ML estimates for possibly hypothetical materials (not first-principles results)

| Formula | Space group | Method | Bulk modulus [GPa] |
|---|---|---|---|
| Al₉Si₇Mo₃Pt₂Au₃ | #38 | ML-r²SCAN | 153 |